README: all listed values are machine-learned estimates of what the stated method would give and should not be cited as calculations or measurements. Some random noise has been added.

Density functional theory with ML-estimated hybrid DFT (HSE06) puts the trap binding energy (last interstitial only, all species neutral, positive if trapped) for a single Cl interstitial bound to the dopant-decorated vacancy Te3V in Si-I at 2.6 eV.
Evaluating the binding energy (positive if they attract) (between neutral defects) for a complex of Au in an interstitial position and Zn in an interstitial position (Au_i–Zn_i) in elemental silicon-I with ML-estimated hybrid DFT (HSE06) gives 1.4 eV.
The ML-estimated hybrid DFT (HSE06) number for the complex binding energy (neutral defects, energy cost of separating the pair) of a complex of an interstitial Na atom and substitutional Y in Si-I is about 2.3 eV.
Entry for the S–Y complex (S_{i}–Y_{Ge}) in germanium: ML-estimated hybrid DFT (HSE06) complex binding energy for neutral defects (> 0 is attractive) = 1.9 eV.
ML-estimated hybrid DFT (HSE06) predicts the incremental interstitial binding energy for the Ni_i defect held at a vacancy decorated with four In on adjacent substitutional sites in diamond-cubic Ge (Fd-3m) (remark: all defects neutral) to be 1.3 eV.
The ML-estimated hybrid DFT (HSE06) result for the pair binding energy (neutral pair from neutral constituents, positive = bound) of a Zr-on-Ge substitution complexed with a Ru-on-Si substitution in zinc-blende Si0.5Ge0.5 (an ordered alloy) is 1.25 eV.
ML-estimated hybrid DFT (HSE06) puts the complex binding energy for neutral pair from neutral constituents (positive means attraction) for a vacancy–Se defect pair (VGe–SeGe) in zinc blende SiGe (compositionally ordered alloy) at about 2.8 eV.
Modelling the P–Cu complex (P_Si–Cu_i) in Si with ML-estimated hybrid DFT (HSE06), one finds that the pair binding energy for neutral pair from neutral constituents (energy released on pairing) is 0.16 eV.
Here the pairing energy (neutral pair from neutral constituents, positive = bound) for a vacancy of Si next to Ba on Si's site in diamond cubic Si (Fd-3m) is given by ML-estimated hybrid DFT (HSE06) as 3.2 eV.
